Surrogate-model predictions for real and hypothetical materials (not calculations):

ML-r2SCAN+rVV10 with HSE06 band edges predicts that CuMnAs(100) on a Ba₂HfS₄(001) substrate (remark: this method failed a lab check) has a barrier height ΦBn of -0.48 eV.
ML-r2SCAN+rVV10 with HSE06 band edges gives TiAl₃(001) on a KMgF₃(110) substrate (remark: this method failed a lab check) a barrier height ΦBn of 2.38 eV.
ML-r2SCAN+rVV10 with HSE06 band edges gives Ru(0001) on a cubic CdS(110) substrate (remark: this method failed a lab check) a barrier height ΦBn of -0.21 eV.
ML-r2SCAN+rVV10 with HSE06 band edges gives NbPd₃(101) on a CaMg₂As₂(0001) substrate (remark: this method failed a lab check) a barrier height ΦBn of 0.68 eV.